Machine-learning estimates (not first-principles results).

ML-DFT (r2SCAN) predicts that a-Co₀.₈₉B₀.₀₄P₀.₀₇ (remark: a learned potential made the glass) has a mass per unit volume of 8.53 g/cc.
ML-r²SCAN+rVV10 gives glassy SiAlOxNy (Si:Al = 70:30, O:N = 78:22) (remark: a learned potential made the glass) a mass per unit volume of 2.65 g/cc.
ML-r²SCAN+rVV10 gives amorphous Hf83Ga17 oxide (remark: a learned potential made the glass) a mass per unit volume of 8.90 g/cc.
ML-r²SCAN+rVV10 predicts that glassy Ge₀.₂₁Te₀.₁₅Se₀.₆₄ (remark: a learned potential made the glass) has a mass per unit volume of 4.43 g/cc.
ML-r²SCAN+rVV10 predicts that amorphous Si43B35Al22 oxide (remark: a learned potential made the glass) has a mass per unit volume of 2.18 g/cc.
ML-r²SCAN+rVV10 predicts that glassy SiMgOxNy (Si:Mg = 93:7, O:N = 71:29) (remark: a learned potential made the glass) has a mass per unit volume of 2.57 g/cc.
ML-r²SCAN+rVV10 predicts that glassy Ge₀.₁₈Sb₀.₃₅S₀.₄₇ (remark: a learned potential made the glass) has a mass per unit volume of 4.23 g/cc.
ML-DFT (r2SCAN) predicts that a-Fe₀.₅₂Hf₀.₀₉B₀.₃₉ (remark: a learned potential made the glass) has a mass per unit volume of 8.19 g/cc.
ML-r²SCAN+rVV10 predicts that glassy SiSrOxNy (Si:Sr = 71:29, O:N = 41:59) (remark: a learned potential made the glass) has a mass per unit volume of 3.40 g/cc.
ML-r²SCAN+rVV10 gives amorphous Sb77Zr23 oxide (remark: a learned potential made the glass) a mass per unit volume of 5.57 g/cc.
ML-r²SCAN+rVV10 predicts that glassy Zr₀.₃₉Nb₀.₃₈Si₀.₁₅Al₀.₀₈O₂.₁₅ (remark: a learned potential made the glass) has a mass per unit volume of 4.46 g/cc.
ML-r²SCAN+rVV10 gives glassy Sn₀.₂₉Se₀.₇₁ (remark: a learned potential made the glass) a mass per unit volume of 4.91 g/cc.